WAl₂Sc is characterized by an ML-estimated work function of 4.45 electron volts.